Note: every value here is a machine-learned estimate of the named method's result; none was calculated or measured. Some random noise has been added.

Result for a complex of a substitutional As impurity at the O site and an Ag interstitial in cuprite (Cu₂O), estimated HSE06 level, pair binding energy (isolated defects minus complex) for neutral defects: about 2.7 eV.
With estimated HSE06, the binding energy (positive if they attract) (between neutral defects) for the titanium-arsenic pair (Ti_i–As_Si) in zinc-blende SiC is 0.7 eV.
Turning to the vacancy–Y complex (V_Ca–Y_Ca) in fluorite calcium difluoride, the estimated HSE06 binding energy (positive if they attract) (between neutral defects) amounts to about 6.63 eV.
The binding energy (positive if they attract) (between neutral defects) for Fe on B's site next to Ni on B's site in h-BN (P63/mmc), according to estimated HSE06, is about 1.1 eV.
With exchange and correlation described by estimated HSE06, the pair binding energy (positive if bound) for neutral pair from neutral constituents for the iron–palladium complex (Feᵢ–Pd_In) in bixbyite diindium trioxide is 0.55 eV.
Modelling a substitutional Ca impurity at the Sn site adjacent to a substitutional Cu impurity at the Sn site in rutile tin dioxide (P4$_2$/mnm) with estimated HSE06, one finds that the pairing energy (positive means attraction) for neutral defects is 0.4 eV.
Estimated complex binding energy for neutral pair from neutral constituents (positive = bound) for the Mg–Y complex (Mg_Si–Y_Si) in HfSiO4 (I41/amd, #141) (estimated HSE06): 0.63 eV.
We consider Sb on Ga's site next to interstitial Cu in zinc-blende GaP (F-43m), for which the estimated HSE06 pair binding energy (positive if bound) for neutral defects is 0.3 eV.
According to estimated HSE06, the binding energy Eb (neutral pair from neutral constituents, energy cost of separating the pair) for the Clᵢ-Feᵢ associate in zinc-blende ZnS (F4̄3m, #216) equals about 3.37 eV.
Note on the Ag_i-Zn_Zr associate in baddeleyite (ZrO2): binding energy of the complex (isolated defects minus complex) for neutral pair from neutral constituents with estimated HSE06 is 4.5 eV.
At the estimated HSE06 level, the complex binding energy for neutral defects (energy cost of separating the pair) for a substitutional strontium impurity at the zinc site next to a substitutional boron impurity at the zinc site in zinc-blende ZnSe (F-43m, no. 216) is 1.0 eV.
The estimated HSE06 number for the binding energy (positive if they attract) (between neutral defects) of a defect pair of a tantalum-on-boron substitution and the aluminum interstitial in BN (F-43m, no. 216) is -0.2 eV.
For a bismuth atom occupying a hafnium lattice site paired with a sulfur atom occupying an oxygen lattice site in ferroelectric orthorhombic HfO₂, the binding energy (positive if they attract) (between neutral defects) expected from estimated HSE06 is about 0.1 eV.
